Estimates, from a fitted model

# ML-estimated volume per atom [Å^3]; ML-estimated highest optical phonon frequency [cm⁻¹]; ML-estimated Young's modulus [gigapascals]
EuLi4Fe2H5SO7 10.7 1900 69
Rb3Li4Bi7O14 17.7 680 44.3
AgO4Rb3Ti (P21/c, no. 14) 21 770 35.7
CuInS6Te2 24 370 41.5
CuTe3I 32 190 31.8
NbCoPt 14.3 260 294
Li2MoO6S 12.9 1100 48.3
BaMo3S4 21 410 94
TlY2CuSe4 25 200 67
SiB20H20S4 11.2 2900 17.3
AlF2O4PSr 11.6 1100 133
As2BNaO11Zn 14.2 1200 48.3
Ba3H2P2OF4 18.0 1500 48.6
Pmmn Ce3Mn2Ga6 20 260 110
FMnPSr (P4/nmm, no. 129) 18.6 340 83
P-43m Ni2As2C6O9 17.3 1800 26.4
BaO7P2Sr 14.7 1200 79
CoKP 23 440 51
AsFeH5NO2 (C2/c, no. 15) 10.1 2700 38.7
Na2Se3Si 26 480 25.9
CeH2O9RbSe2 14.8 1600 44.5
Ba2BiFe5Se6Te3 27 280 41.2
Cmcm DyGa4Ni 17.0 250 131
CaISe2Te4 33 220 29.2
Se4Tl2Zn3 25 230 45.1
BaO8Te2Tl2 16.9 760 61
I4Pb 44 160 14.6
In4S0.09Se2.91 28 230 45.8
Zr0.79Hf0.21C0.82 14.0 640 342
Ni0.84Fe0.16O 9.3 500 217
Nb3Si2 15.8 470 300
Mg2Na2O12S3 11.6 1300 86